Formula	Symmetry	Case	Functional	Migration energy ΔE_m [eV]
TaAs₄	C2/c	arsenic vacancy hopping, path: the easiest	ML-HSE06 on a learned potential's paths	0.61
Mg₂PbO₄	P4₁22	magnesium vacancy hopping, ion charge: 2, path: the easiest	ML-HSE06 on a learned potential's paths	0.92
NaGaGe	P6₃/mmc	sodium vacancy hopping, path: the easiest	ML-HSE06 on a learned potential's paths	0.56
ordered Sr₀.₅Ba₀.₅O	Cmcm	strontium vacancy hopping, ion charge: 2, path: the easiest	ML-HSE06 on a learned potential's paths	1.37
Pd₅Bi₇	I4mm	bismuth hopping between interstitial positions, path: the easiest	ML-r²SCAN on a learned potential's paths	0.20
BaS	Fm3̄m	sulfur vacancy hopping, ion charge: -2, path: the easiest	ML-HSE06 on a learned potential's paths	1.51
BiPO₃	R3̄	bismuth hopping between interstitial positions, ion charge: 1, path: the easiest	ML-r²SCAN on a learned potential's paths	0.65
MgSc₂O₄	Pnma	scandium hopping between interstitial positions, ion charge: 4, path: the easiest	ML-r²SCAN on a learned potential's paths	1.71
BTaO₄	C2/m	boron vacancy hopping, ion charge: 3, path: the easiest	ML-HSE06 on a learned potential's paths	2.20
BaCuHfSe₃	Cmcm	copper hopping between interstitial positions, ion charge: 1, path: the easiest	ML-r²SCAN on a learned potential's paths	0.50
MgNi₄O₈	R3̄m	magnesium vacancy hopping, ion charge: 2, path: the easiest	ML-r²SCAN+U on a learned potential's paths	1.26
K4CaU3O12	Im-3m	O migration by the vacancy mechanism, charge: -2, path: the easiest	ML-HSE06 on a learned potential's paths	0.71
AgAl₃As₂S₂	P4̄m2	silver vacancy hopping, ion charge: 1, path: the easiest	ML-HSE06 on a learned potential's paths	0.53
CdInPSe	R3m	selenium hopping between interstitial positions, path: the easiest	ML-HSE06 on a learned potential's paths	0.61
ZnGaNO	P2/c	gallium vacancy hopping, ion charge: 3, path: the easiest	ML-r²SCAN+rVV10 on a learned potential's paths	1.72
CaMg3O4	Cmcm	O migration by the vacancy mechanism, charge: -2, path: the easiest	ML-HSE06 on a learned potential's paths	1.29
Sr₆ZrO₈	Fm3̄m	oxygen vacancy hopping, ion charge: -2, path: the easiest	ML-r²SCAN on a learned potential's paths	1.97
SrMoO₄	I4₁/a	oxygen vacancy hopping, ion charge: -2, path: the easiest	ML-r²SCAN on a learned potential's paths	0.70
Si₃HfO₈	P2	oxygen vacancy hopping, ion charge: -2, path: the easiest	ML-r²SCAN on a learned potential's paths	1.03
MoGe₃P₅	P4/nmm	molybdenum hopping between interstitial positions, path: the easiest	ML-r²SCAN+rVV10 on a learned potential's paths	1.22
KSrSi₃P₃O₁₅	P1̄	potassium vacancy hopping, ion charge: 1, path: the easiest	ML-r²SCAN on a learned potential's paths	1.10
HfTe2	R3m	Te migration by the interstitial mechanism, path: the easiest	ML-r²SCAN+rVV10 on a learned potential's paths	0.32
Mg3As6O11	P-3m1	Mg migration by the vacancy mechanism, charge: 2, path: the easiest	ML-HSE06 on a learned potential's paths	1.38
Sr3RuO5	Pnma	O migration by the vacancy mechanism, charge: -2, path: the easiest	ML-r²SCAN on a learned potential's paths	1.10